# Properties predicted by machine learning

Compound & Symmetry & Theory & Estimated band gap [eV] \\
\hline
SrNa2S2 & P-3m1 & ML-GW (G0W0@r2SCAN) & 4.97 \\
tetragonal Ag₂MgSiTe₄ & I-42m, #121 & ML-HSEsol & 1.42 \\
rhombohedral YRuCuTe & R-3m, #166 & ML-HSE06 & 0.00 \\
orthorhombic Ag₂Zn₂SiO₅ & Cmcm, #63 & ML-HSE06 & 2.04 \\
Cd4SiTeSe & Pnma & ML-HSE06 & 0.71 \\
RaSc2O4 & C2/c & ML-GW (G0W0@r2SCAN) & 5.76 \\
Y3Sc9Bi4Te24 & P4322 & ML-HSE06 with spin-orbit coupling & 0.92 \\
LiCd2AlS4 & P1 & ML-G0W0 with spin-orbit coupling & 3.89 \\